hexagonal Ti$_{5}$Si$_{3}$ (10$\bar{1}$0)/hexagonal Li$_{3}$P (0001) interface by ML-r²SCAN+rVV10 with HSE06 band edges (remark: this method failed a lab check) → n-SBH -0.30 eV
tetragonal CuAl$_{2}$ (101)/trigonal La$_{2}$O$_{3}$ (0001) interface by ML-r²SCAN+rVV10 with HSE06 band edges (remark: this method failed a lab check) → n-SBH 1.43 eV
P63/mmc TaS2(0001) on P-4m2 AlInAs2(100) [zincblende (110)] by ML-r²SCAN+rVV10 with HSE06 band edges (remark: this method failed a lab check) → n-SBH 0.98 eV
cubic ScPd$_{3}$ (110)/cubic MnSe (100) interface by ML-r²SCAN+rVV10 with HSE06 band edges (remark: this method failed a lab check) → n-SBH 1.39 eV
Fm-3m HoAs(100) on Fm-3m YN(100) by ML-r²SCAN+rVV10 with HSE06 band edges (remark: this method failed a lab check; 4f levels left out) → n-SBH 0.15 eV
W (111) (Im$\bar{3}$m)/cubic BAs (111)A interface, lattice match 3 by ML-r²SCAN+rVV10 with HSE06 band edges (remark: this method failed a lab check) → n-SBH 1.07 eV
cubic CoSi$_{2}$ (110)/tetragonal CdZnTe$_{2}$ (001) [zincblende (100)] interface, lattice match 4 by ML-r²SCAN+rVV10 with HSE06 band edges (remark: this method failed a lab check) → n-SBH 0.95 eV
orthorhombic BaAg$_{2}$ (011)/rhombohedral InSe (0001) interface by ML-r²SCAN+rVV10 with HSE06 band edges (remark: this method failed a lab check) → n-SBH -0.08 eV